Machine-learning estimates for real and hypothetical materials

BiBr₂F (space group Cm) was studied in ML-r²SCAN+rVV10 shifted to the HSE06 gap, where its ideal PCE at 0.5 μm absorber thickness (direct transitions only) equals 0.4 %.
Within ML-r²SCAN shifted to the HSE06 gap, ZnSnTi₂O₆ (space group C2/c) is found to have an ideal PCE at 0.5 μm absorber thickness (direct transitions only) of 1.2 %.
C₅H₁₁Cl₂O₃Co (space group P1̄) was studied in ML-r²SCAN+rVV10 shifted to the HSE06 gap, where its ideal PCE at 0.5 μm absorber thickness (direct transitions only) equals 0.1 %.
Within ML-r²SCAN shifted to the HSE06 gap, Cs₂Nb₃InTcO₁₀ (space group P2₁/c) is found to have an ideal PCE at 0.5 μm absorber thickness (direct transitions only) of 18.4 %.
Within ML-r²SCAN+rVV10 shifted to the HSE06 gap, C₁₂H₁₅ClO₃ (space group P1̄) is found to have an ideal PCE at 0.5 μm absorber thickness (direct transitions only) of 0.0 %.
C24H44Cu2O10 (space group I-4m2) was studied in ML-r²SCAN+rVV10 shifted to the HSE06 gap, where its ideal PCE at 0.5 μm absorber thickness (direct transitions only) equals 0.2 %.
M-type hexaferrite CaFe₁₂O₁₉ was studied in ML-r²SCAN+U shifted to the HSE06 gap, where its ideal PCE at 0.5 μm absorber thickness (direct transitions only) equals 3.3 %.
Ba₂YAg₅S₆ (space group C2/m) was studied in ML-r²SCAN+rVV10 shifted to the HSE06 gap, where its ideal PCE at 0.5 μm absorber thickness (direct transitions only) equals 9.3 %.